triclinic silver tungstate (Ag2WO4) in No. 2, Cl(O), in the growth limit that most favours this defect / ML-r2SCAN with HSE06 band edges (remark: further charges may be stable) / formation energy at the VBM for charge state +1 0.4 eV
cubic ZnMg3O4 in No. 215, Fe(Mg), in the growth limit that most favours this defect / ML-r2SCAN with HSE06 band edges (remark: further charges may be stable) / formation energy at the VBM for charge state +1 -2.7 eV
orthorhombic SrBa3O4 in No. 65, H(i), in the growth limit that most favours this defect / ML-r2SCAN with HSE06 band edges (remark: further charges may be stable) / formation energy at the VBM for charge state +1 -1.3 eV
tetragonal silica (SiO2) in No. 122, C(O), in the growth limit that most favours this defect / ML-r2SCAN with HSE06 band edges (remark: further charges may be stable) / formation energy at the VBM for charge state +1 2.0 eV
tetragonal AlInSb2 in No. 115, Ti(In), in the growth limit that most favours this defect / ML-r2SCAN+rVV10 with HSE06 band edges (remark: further charges may be stable) / formation energy at the VBM for charge state +1 1.6 eV
MgMoO4 in P2/c, Mo vacancy, in the growth that favours it most / ML-r2SCAN with HSE06 band edges (remark: further charges may be stable) / formation energy at the VBM for charge state +1 6.1 eV
Cs6Sn2O7 in P21/c, Sn vacancy, in the growth that favours it most / ML-r2SCAN with HSE06 band edges (remark: further charges may be stable) / formation energy at the VBM for charge state +1 1.4 eV
InSc3P4 in P-43m, interstitial P, in the growth that favours it most / ML-r2SCAN with HSE06 band edges (remark: further charges may be stable) / formation energy at the VBM for charge state +1 1.3 eV
tetragonal BiInCs2 in No. 110, Va(Bi), in the growth limit that most favours this defect / ML-r2SCAN+rVV10 with HSE06 band edges (remark: further charges may be stable) / formation energy at the VBM for charge state +1 0.4 eV
tetragonal strontium peroxide (SrO2) in No. 140, Va(O), in the growth limit that most favours this defect / ML-r2SCAN with HSE06 band edges (remark: further charges may be stable) / formation energy at the VBM for charge state +1 0.5 eV
monoclinic Bi3LaTe6 in No. 11, Te(i), in the growth limit that most favours this defect / ML-r2SCAN+rVV10 with HSE06 band edges (remark: further charges may be stable) / formation energy at the VBM for charge state +1 1.2 eV
Ga4B6O15 in R3, interstitial H, in the growth that favours it most / ML-r2SCAN with HSE06 band edges (remark: further charges may be stable) / formation energy at the VBM for charge state +1 -2.2 eV
SbPS4 in P-1, F on S's site, in the growth that favours it most / ML-r2SCAN+rVV10 with HSE06 band edges (remark: further charges may be stable) / formation energy at the VBM for charge state +1 -0.6 eV
trigonal silicon carbide (SiC) in No. 156, Pt(C), in the growth limit that most favours this defect / ML-r2SCAN with HSE06 band edges (remark: further charges may be stable) / formation energy at the VBM for charge state +1 3.7 eV
tetragonal CdMg4S5 in No. 119, Li(Cd), in the growth limit that most favours this defect / ML-r2SCAN with HSE06 band edges (remark: further charges may be stable) / formation energy at the VBM for charge state +1 0.8 eV
rhombohedral LuSc3O6 in No. 148, Lu(Sc), in the growth limit that most favours this defect / ML-r2SCAN with HSE06 band edges (remark: further charges may be stable) / formation energy at the VBM for charge state +1 -0.4 eV
Sr3InRhO6 in R-3c, C on O's site, in the growth that favours it most / ML-r2SCAN with HSE06 band edges (remark: further charges may be stable) / formation energy at the VBM for charge state +1 5.4 eV
monoclinic GaBeCuSe3 in No. 8, Mg(Cu), in the growth limit that most favours this defect / ML-r2SCAN with HSE06 band edges (remark: further charges may be stable) / formation energy at the VBM for charge state +1 -0.1 eV
monoclinic Al2Te2Se7 in No. 3, I(Se), in the growth limit that most favours this defect / ML-r2SCAN with HSE06 band edges (remark: further charges may be stable) / formation energy at the VBM for charge state +1 0.6 eV
PtN2 in Pa-3, interstitial H, in the growth that favours it most / ML-r2SCAN with HSE06 band edges (remark: further charges may be stable) / formation energy at the VBM for charge state +1 2.0 eV
orthorhombic antimony selenide (Sb2Se3) in No. 62, H(i), in the growth limit that most favours this defect / ML-r2SCAN+rVV10 with HSE06 band edges (remark: further charges may be stable) / formation energy at the VBM for charge state +1 0.3 eV
tetragonal Cd2TeSe in No. 115, Cl(Te), in the growth limit that most favours this defect / ML-r2SCAN+rVV10 with HSE06 band edges (remark: further charges may be stable) / formation energy at the VBM for charge state +1 -0.6 eV
cubic Cd3MgS4 in No. 215, F(S), in the growth limit that most favours this defect / ML-r2SCAN+rVV10 with HSE06 band edges (remark: further charges may be stable) / formation energy at the VBM for charge state +1 -0.2 eV
cubic aluminum arsenide (AlAs) in No. 216, Al(i), in the growth limit that most favours this defect / ML-r2SCAN+rVV10 with HSE06 band edges (remark: further charges may be stable) / formation energy at the VBM for charge state +1 2.0 eV